Q: What does ML-r²SCAN+rVV10 with HSE06 band edges give for a P63/mmc K3Sb (0001)/Pmn21 Te2SO7 (010) heterostructure?
A: The valence offset (film less substrate) is 3.8 eV.

Task: estimate the ML-r2SCAN result for CsSeO2F (Pnma).
Answer: shear modulus 8 GPa